Surrogate-model predictions

The C_As-N_i complex in zinc-blende GaAs was studied in ML-predicted HSE06 (remark: shallow levels aren't counted), where its -1/-2 ionization level above the VBM equals 1.18 eV.
Within surrogate HSE06, Be on Zr's site next to Sc on Hf's site in HfZrO4 (Pc) (an ordered alloy) (remark: shallow levels aren't counted) is found to have a -1/-3 ionization level above the VBM of 1.75 eV.
Within ML-HSE06, Al on Si's site next to interstitial Be in 4H-SiC is found to have a binding energy (positive if they attract) (Al_Si(-1) + Be_i(0) → Al_Si–Be_i(-1)) of 0.19 eV.
The nearest-neighbour pair of a single Fe interstitial and an extra H atom between lattice sites in bulk 2H-WSe2 was studied in ML-predicted HSE06, where its pair binding energy (Fe_i(0) + H_i(0) → Fe_i–H_i(0)) equals 0.49 eV.